According to ML-HSE06 with spin–orbit coupling, the InP/AlxGa1−xSb (x = 0.875) heterojunction on InAs(001) (remark: this method failed a lab check) has a band offset CBM(second layer) − CBM(first layer) of 0.93 eV. According to ML-DFT (r2SCAN), Ti and Pt on each other's sites in TiFePt2 (space group P2/m) (charge: 0) has an energy cost of swapping two nearby atoms of 1.42 eV. At the ML-DFT (r2SCAN) level, BiBaO2Br (space group No. 63) shows an electronic contribution to the dielectric constant from r2SCAN of 4.00. According to ML-r²SCAN+rVV10, AlZn7OF15 (space group No. 25) has a mh of 4.4 m_e.